ML estimates for possibly hypothetical materials.

Li2CsBi3S6 in C2/m
functional: ML-r2SCAN shifted to the HSE06 gap
predicted onset–gap separation (E_onset − E_gap): 0.45 eV

SrIn2Sn6Se12 in Pnma
functional: ML-r2SCAN+rVV10 shifted to the HSE06 gap
predicted onset–gap separation (E_onset − E_gap): 0.26 eV

FrAm(SeO4)2 in P-1
functional: ML-r2SCAN shifted to the HSE06 gap
predicted onset–gap separation (E_onset − E_gap): 0.07 eV

RbCaGaF6 in P312
functional: ML-r2SCAN shifted to the HSE06 gap
predicted onset–gap separation (E_onset − E_gap): 0.27 eV

Bi3AlSe6 in Cmc21
functional: ML-r2SCAN+rVV10 shifted to the HSE06 gap
predicted onset–gap separation (E_onset − E_gap): 0.21 eV

Li4IH2Cl in Pmn21
functional: ML-r2SCAN+rVV10 shifted to the HSE06 gap
predicted onset–gap separation (E_onset − E_gap): 0.29 eV

SrMgZn2F8 in I-4
functional: ML-r2SCAN shifted to the HSE06 gap
predicted onset–gap separation (E_onset − E_gap): 0.22 eV

C6H6AgLiN4 in P21/c
functional: ML-r2SCAN+rVV10 shifted to the HSE06 gap
predicted onset–gap separation (E_onset − E_gap): 0.10 eV

La2Hf2O5S2 in I4/mmm
functional: ML-r2SCAN shifted to the HSE06 gap
predicted onset–gap separation (E_onset − E_gap): 0.62 eV

KAg2YCl6 in R3
functional: ML-r2SCAN+rVV10 shifted to the HSE06 gap
predicted onset–gap separation (E_onset − E_gap): 0.62 eV

KLiNb2Ge2O10 in C2/c
functional: ML-r2SCAN shifted to the HSE06 gap
predicted onset–gap separation (E_onset − E_gap): 0.20 eV

Ba3Sr3Al3WN9 in P-1
functional: ML-r2SCAN shifted to the HSE06 gap
predicted onset–gap separation (E_onset − E_gap): 0.19 eV

La2GeCl2 in P3221
functional: ML-r2SCAN+rVV10 shifted to the HSE06 gap
predicted onset–gap separation (E_onset − E_gap): 0.11 eV

Cs2TlMnI6 in P-1
functional: ML-r2SCAN+U+rVV10 shifted to the HSE06 gap
predicted onset–gap separation (E_onset − E_gap): 0.10 eV

CsKAgAs in P21/m
functional: ML-r2SCAN+rVV10 shifted to the HSE06 gap
predicted onset–gap separation (E_onset − E_gap): 0.29 eV

AcFe3Sb2(PO4)6 in P1
functional: ML-r2SCAN+U shifted to the HSE06 gap
predicted onset–gap separation (E_onset − E_gap): 0.08 eV

CsRbSn2BiSb in P2
functional: ML-r2SCAN shifted to the HSE06 gap with spin–orbit coupling
predicted onset–gap separation (E_onset − E_gap): 0.13 eV

Na4Mn2(Bi2O7)F6 in P2/c
functional: ML-r2SCAN+U shifted to the HSE06 gap
predicted onset–gap separation (E_onset − E_gap): 0.15 eV

RaSrZrO4 in I4mm
functional: ML-r2SCAN+U shifted to the HSE06 gap
predicted onset–gap separation (E_onset − E_gap): 0.37 eV

SrCuBS3 in C2/m
functional: ML-r2SCAN+rVV10 shifted to the HSE06 gap
predicted onset–gap separation (E_onset − E_gap): 0.30 eV

La8TeSe7O36 in C2221
functional: ML-r2SCAN shifted to the HSE06 gap
predicted onset–gap separation (E_onset − E_gap): 0.47 eV

LiAs5 in P1
functional: ML-r2SCAN shifted to the HSE06 gap
predicted onset–gap separation (E_onset − E_gap): 0.36 eV

Sc2USnSeO7 in P-3m1
functional: ML-r2SCAN shifted to the HSE06 gap
predicted onset–gap separation (E_onset − E_gap): 0.15 eV

OsBeSi in I4mm
functional: ML-r2SCAN shifted to the HSE06 gap
predicted onset–gap separation (E_onset − E_gap): 1.23 eV